Machine-learning estimates, not calculations

| Formula | System | Functional | Remark | Transition level above valence band (-1/-2) [eV] |
|---|---|---|---|---|
| baddeleyite-type HfO₂ | complex of a titanium-on-hafnium substitution and a niobium-on-hafnium substitution | ML-predicted HSE06 | shallow levels aren't counted | 4.77 |